Estimated by a model fitted to DFT

* zircon-type hafnium silicate, defect pair of a Cd atom occupying a Si lattice site and a Mg atom occupying a Hf lattice site (Cd_Si–Mg_Hf): ML-estimated HSE06 (remark: shallow levels aren't counted) ε(0/+) − E_v 0.44 eV
* monoclinic zirconia in P2₁/c, vacancy-mediated C diffusion on the O sublattice, monoclinic, doubly negative: ML-estimated HSE06 migration barrier 2.9 eV